Crystal & Space group & Theory & Electronic permittivity \\
\hline
GdTeBr & Pnma, No. 62 & ML-hybrid DFT (HSE06) & 6.2 \\
SrTi2ZnO6 & P213 & ML-DFT (r2SCAN) & 4.8 \\